Properties predicted by machine learning for real and hypothetical materials (not simulated directly).

orthorhombic barium copper tin telluride (BaCu₂SnTe₄) in Ama2, orthorhombic by ML-r2SCAN+rVV10 => bulk modulus B_0 37.2 GPa
rhombohedral strontium platinum fluoride (SrPtF₆) in R-3m, rhombohedral by ML-r2SCAN+rVV10 => hole mass 4.5 m₀
tetragonal copper tin phosphide (CuSnP₂) in I-42d, tetragonal by ML-r2SCAN (remark: without LO-TO splitting) => highest-frequency Γ mode without LO–TO splitting 348 cm-1
B1 KF(100)/tetragonal Cu₂WS₄(001) junction by ML-r2SCAN+rVV10 (remark: this method failed a lab check) => interfacial work of separation 0.20 J/m²
tetragonal MgIr₈ intermetallic in I4/mmm, tetragonal by ML-r2SCAN => bulk modulus B_0 311 GPa
As₀.₀₉Te₀.₄₂Se₀.₄₉ glass by ML-r2SCAN+rVV10 (remark: a learned potential made the glass) => ρ 5.04 g/cm3
cubic ZrO₂(111)/cubic SrTiO₃(110) junction, lattice match 2 by ML-r2SCAN+rVV10 with HSE06 band edges => valence band offset (ZrO₂ relative to SrTiO₃) -0.02 eV
K2SnBi in Pbcm by ML-r2SCAN+rVV10 => shear elastic modulus 10.9 GPa